{"compound": "Ba2Ni(FeO3)2", "space_group": "C2/m", "method": "ML-r²SCAN+U", "zero-point vibrational energy (ZPVE) [meV per atom]": 54}